Predictions of a model fitted to DFT (not calculations).

We ran ML-r2SCAN+U on Mg5Zn10Si6Po4O35 (R3m) (at 300 K) and found that its κ_L (isotopically pure) is 2.92 W/m·K.

When a chlorine-on-oxygen substitution in Sn3O4 (P2_1/c) is calculated with ML-r2SCAN+rVV10 with HSE06 band edges (remark: further charges may be stable), the E(+/0) - E_VBM is 2.19 eV.

We ran ML-r2SCAN+rVV10 with HSE06 band edges on Pr on S's site in PrErS3 (P21/m) (remark: further charges may be stable; 4f levels left out) and found that its E(0/-) - E_VBM is 1.84 eV.

We ran ML-HSE06 on ZrNbCu2Li4S8 (P-4m2) and found that its predicted E_gap is 0.00 eV.

We ran an ML model of a learned potential on amorphous Si74Al16Ti10 oxide and found that its mass density is 2.29 g/cm^3.

We ran ML-r2SCAN+rVV10 with HSE06 band edges on monolayer BiOBr on VSe2 (remark: this method failed a lab check) and found that its electron barrier height is 0.34 eV.

We ran ML-r2SCAN with HSE06 band edges on a vanadium-on-strontium substitution in Sr3BaO4 (Cmmm) (defect formation energy minimized over growth conditions) (remark: further charges may be stable) and found that its defect formation energy with E_F halfway between the VBM and CBM is -0.29 eV.

We ran ML-r2SCAN on lanthanum monogermanide on zinc telluride (110) and found that its γ_int is -0.70 J/m^2.

When the Rh12SrSi6 (10-11) surface (R-3m) is calculated with an ML model of the study of adsorption in HSE06 (starting from r2SCAN's structures), the CO adsorption energy (HSE06) is -2.44 eV.

When Ru2B3 on InGaAs2(001) is calculated with ML-r2SCAN, the γ_int is 1.35 J/m^2.

When YPdCu4 (P-6m2) is calculated with ML-r2SCAN, the unscreened plasma frequency is 5.19 eV.

When TaZnLaSrO6 (Pc) is calculated with ML-DD-r2SCANH with spin-orbit coupling, the predicted E_gap is 6.45 eV.

We ran ML-r2SCAN with hybrid band edges on the gallium nitride–a-Be0.6Ba0.4O1.3 interface (remark: a learned potential made the glass; this method failed a lab check) and found that its electron injection barrier is 1.89 eV.

When the ReGaO5 (100) surface (I-4) is calculated with ML-r2SCAN, the surface energy γ is 0.35 J/m^2.

When Sc on AlGaN2(000-1) is calculated with ML-r2SCAN with HSE06 band edges (remark: this method failed a lab check), the electron barrier height is 1.08 eV.

When the nickel(111)/single-layer zirconium nitride chloride junction is calculated with ML-r2SCAN+rVV10, the work of separation without relaxation is 0.39 J/m^2.